# Predictions of a model fitted to DFT for possibly hypothetical materials (not simulated directly)

Task: estimate the ML-r2SCAN+rVV10 result for K2CdSnSe2S2 in Fmm2.
Answer: estimated ∂E$_{g}$/∂(ln V) -0.98 eV

Q: What does ML-r²SCAN give for LaAu$_{2}$SiCr in I4/m?
A: The universal elastic anisotropy index is 0.50.

Task: estimate the ML-r²SCAN result for LaAl2Co4 in I4/mmm.
Answer: spin-wave bandwidth 836 meV

Q: What does ML-r²SCAN give for Ti$_{3}$AgZn$_{4}$ in Pmmm?
A: The minimum plasma energy ħω_p is 2.07 eV.

Q: What does ML-r2SCAN+rVV10 give for Li$_{4}$ZnP$_{2}$ in R3m?
A: The universal elastic anisotropy index is 0.51.

Q: What does ML-r²SCAN give for LaMgZnGa2 in I-4m2?
A: The atomisation energy per atom is 3.15 eV per atom.

Task: estimate the ML-r2SCAN+rVV10 result for CeTaSe$_{4}$ in P2/m.
Answer: density of states at the Fermi level with spin-orbit coupling 0.482 per eV per atom

Q: What does ML-r2SCAN with HSE06 band edges give for N on O's site in Mg3InRhO6 in R-3c (in the growth that favours it most) (remark: further charges may be stable)?
A: The formation energy at the VBM for charge state +1 is 3.17 eV.

Q: What does ML-r²SCAN give for TiRe$_{2}$Ni$_{2}$Rh$_{6}$ in P-3m1?
A: The Young's modulus is 336 GPa.

Q: What does ML-r²SCAN give for WGa5 in P6322?
A: The maximum phonon gap is 0 cm^-1.

Task: estimate the ML-r²SCAN result for Sr$_{4}$Ta$_{6}$O$_{19}$ in Ama2.
Answer: polaronic hole mass 9.2 mₑ

Task: estimate the ML-r²SCAN result for Pt$_{4}$GaSi in P4/mmm.
Answer: mean ε2 over 800–2500 nm (interband only, no Drude term) 24.3